Properties predicted by machine learning for materials that may not exist

We ran ML-r2SCAN+rVV10 with HSE06 band edges on hexagonal CaAgP(101̄0)/trigonal CaMg₂As₂(0001) and found that its hole barrier from CaAgP into CaMg₂As₂ is 1.0 eV.